Task: estimate the ML model of a learned potential result for a-Si$_{0.5}$Sc$_{0.33}$Al$_{0.11}$La$_{0.06}$O$_{1.25}$N$_{0.33}$.
Answer: mass density (ρ) 3.28 g/cm³

Task: estimate the ML-r2SCAN+rVV10 result for cubic SrSe(100) covered by cubic LaTe(100) (remark: this method failed a lab check).
Answer: ideal work of separation 0.59 J m-2

Q: What does ML-r2SCAN+rVV10 give for Nb(110)/Pt$_2$Si(101) (ThH2 type) (remark: this method failed a lab check)?
A: The ideal work of separation is 3.88 J m-2.

Task: estimate the ML-r2SCAN+rVV10 result for a-GeO$_2$-Y$_2$O$_3$ (molar ratio 95.3:4.7) (remark: a learned potential made the glass).
Answer: Young's modulus (Y) 51.9 GPa

Task: estimate the ML-r2SCAN with hybrid band edges result for the 1L-MoS$_2$–a-Sc$_{0.7}$Zn$_{0.3}$O$_{0.82}$N$_{0.35}$ interface (remark: a learned potential made the glass; this method failed a lab check).
Answer: electron barrier height 2.12 eV

Q: What does ML-HSE06 give for MgZnAl4S8 (F-43m)?
A: The predicted band gap is 3.43 eV.

Task: estimate the ML-r2SCAN with hybrid band edges result for the 1L-MoS$_2$–a-Zn$_{0.9}$Ga$_{0.1}$O$_{1.05}$ interface (remark: a learned potential made the glass; this method failed a lab check).
Answer: electron barrier height 0.51 eV

Q: What does ML-r2SCAN+rVV10 give for the 1L-TiS$_3$/In(101) interface?
A: The rigid work of separation is 0.51 J m-2.